Rough figures, taken from calculations and perturbed at random

With approximate HSE06, we obtain for a nearest-neighbor pair of a Sc_Si substitution and a B atom occupying a C site in 4H-SiC (remark: B_C–Sc_Si can rearrange into a lower defect) a binding energy for B_C(0) + Sc_Si(0) → B_C–Sc_Si(0) of 1.68 eV.

Calculations on the Al_Hf-Nb_Hf complex in monoclinic HfO2 with approximate HSE06 yield a -1/-2 charge-state transition energy above the VBM of 5.32 eV.